These calculated values have been blurred a little, so none is exact

low quartz (SiO2), Hf on Si's site next to Hf on Si's site | approximate HSE06 | neutral complex dissociation energy: -0.56 eV
α-Al2O3, single Hf atom replacing Al and the O_i defect side by side | approximate HSE06 (remark: the host may rearrange around Hf_Al–O_i(-2); the host may rearrange around Hf_Al–O_i(-3); at or just beyond a band edge in HSE06) | transition level above valence band (-2/-3): 8.14 eV
monoclinic HfO2, Y_Hf bound to a nearest-neighbour Hf vacancy [-5] | approximate r2SCAN (remark: The guest and the vacancy have formal charges of one sign, so they may repel, and be kept together only by the definition) | activation energy for migration (along [0 0 1]): 2.87 eV
monoclinic ZrO2, missing oxygen atom beside a Ca_Zr substitution | approximate HSE06 | defect-pair binding energy for Ca_Zr(-2) + v_O(+2) → Ca_Zr–v_O(0): 1.69 eV
Hf0.5Zr0.5O2 in hafnia's polar orthorhombic form, with Hf and Zr in alternate (001) planes, La occupying one Hf site adjacent to the Al-on-Hf substitution | approximate HSE06 (remark: the host may rearrange around Al_Hf–La_Hf(+2); the host may rearrange around Al_Hf(+1); the host may rearrange around La_Hf(+1)) | reaction energy gain for Al_Hf(+1) + La_Hf(+1) → Al_Hf–La_Hf(+2): 1.14 eV
sinoite (Si2N2O), vacancy of O next to a vacancy of Si | approximate HSE06 (remark: the host may rearrange around v_Si(-2); v_Si can rearrange into a lower defect) | charge-conserving binding energy for v_O(0) + v_Si(-2) → v_O–v_Si(-2): 2.75 eV
c-BN, complex of a vacancy on the B site and a H atom at an interstitial site | approximate HSE06 | binding energy of the complex formed via v_B(-2) + H_i(+1) → v_B–H_i(-1): 6.47 eV
cuprite Cu2O, chlorine on the oxygen site paired with a vacant copper site | approximate HSE06 | ε(0/-1) measured down from the conduction band edge: 0.56 eV
hexagonal La2O3, Al substituting for La next to a V_O vacancy | approximate HSE06 | distance of the +1/0 level below the conduction band: 0.29 eV
silicon, interstitial vanadium diffusion, net charge 0, unpaired electrons: 1 | approximate HSE (remark: If the spin changes on the way, to 5 unpaired electrons, the barrier in r2SCAN could be as low as 1.18 eV; In HSE06 the form with 5 unpaired electrons is 0.09 eV lower, and its own barrier is 1.00 eV; If the spin changes on the way, to 3 unpaired electrons, the barrier in r2SCAN could be as low as 1.38 eV; If the spin changes on the way, to 3 unpaired electrons, the barrier in HSE06 could be as low as 1.12 eV) | E_m (3D): 1.8 eV
hexagonal GaN, As_N substitutional defect as a nearest neighbour of the Fe_Ga substitutional defect | approximate HSE06 | +2/+1 thermodynamic level below the CBM: 3.13 eV
zinc-blende InP in F-43m, Se on P's site next to a vacancy of In | approximate HSE06 (remark: Se_P–v_In can rearrange into a lower defect) | transition level for -1/-2 relative to the VBM: 0.42 eV
cubic GaP, Cd_Ga substitutional defect and a vacancy on the P sublattice side by side | approximate HSE06 (remark: v_P can rearrange into a lower defect) | energy gain upon Cd_Ga(-1) + v_P(-1) → Cd_Ga–v_P(-2): 0.26 eV
bulk 2H-MoS2, W in place of one Mo atom next to interstitial H | approximate HSE06 | pair binding energy for a Fermi level at the valence band's top: 0 eV
hafnon, HfSiO4, N-on-O substitution with a single Si atom replacing Hf as its nearest neighbour | approximate HSE06 | distance of the 0/-1 level below the conduction band: 4.2 eV
fluorite CaF2, H_i defect with a vacancy on the Ca sublattice as its nearest neighbour | approximate HSE06 (remark: the host may rearrange around v_Ca–H_i(+1)) | location of ε(+1/0) above the valence band edge: 1.12 eV
Ge in Fd-3m, Au migration by the interstitial mechanism, diamond-cubic, charge +1 | approximate HSE06 | activation energy for migration (in all three dimensions): 0.03 eV
4H-SiC in P63mc, single Be atom replacing Si as a nearest neighbour of a single Ga atom replacing Si | approximate HSE06 | position of the 0/-1 level above the VBM: 0.28 eV
SnO2 in P42/mnm, interstitial Zn diffusion, rutile, charge +2 | approximate r2SCAN (remark: The lowest form's or the saddle's largest moves, in the smaller cell and then in HSE06, add up to over 0.8 Å, so HSE06's value is less sure) | migration energy (along [0 0 1]): 0.27 eV
wurtzite ZnO, first-neighbour pair formed by Na occupying one Zn site and S at a site normally held by O | approximate HSE06 (remark: a level of Na_Zn may be missing; the host may rearrange around S_O(+2)) | fixed-charge binding energy for Na_Zn(-1) + S_O(+2) → Na_Zn–S_O(+1): 1.51 eV
wurtzite AlN in P63mc, Y on the Al site next to a N interstitial | approximate HSE06 | binding energy (positive if they attract) (between neutral defects): 0.92 eV
rhombohedral perovskite LaAlO3, O monovacancy paired with the N-on-O substitution at nearest-neighbour distance | approximate HSE06 (remark: N_O–v_O(+6) may not be converged) | binding energy (positive if they attract) (N_O(+4) + v_O(+2) → N_O–v_O(+6)): -0.63 eV
zinc-blende SiGe, P on Si's site next to a vacancy of Si, an ordered alloy | approximate HSE06 (remark: P_Si–v_Si(-2) can rearrange into a lower defect; P_Si–v_Si can rearrange into a lower defect; P_Si(+1) can rearrange into a lower defect) | fixed-charge binding energy (q = -2): 0.89 eV
In2O3 in Ia-3, Ta interstitial in the +5 charge state, bixbyite | approximate r2SCAN (remark: In r2SCAN a form with the displaced host atom further from the guest, or the host further rearranged, lies up to 1.2 eV below the lowest compact form) | migration barrier (in all three dimensions): 1.63 eV
fcc Au, Cu_Au + V_Au complex | approximate r2SCAN | migration barrier (in all three dimensions): 0.79 eV
AlAs, Te on As moving with a neighbouring V_As with charge 0, zinc-blende | approximate r2SCAN | migration barrier (in all three dimensions): 2.47 eV